Estimates for ideal, clean interfaces

Cd(0001) on W5Si3(101) (W5Si3 structure) by surrogate r²SCAN+rVV10 (remark: this method has passed no lab check, and failed one on pairs that react) -> interfacial work of separation 2.18 J/m²
Immm Ti3B4(001) on P3121 IrGe4(10-11) by surrogate r²SCAN+rVV10 -> interfacial work of separation 2.99 J/m²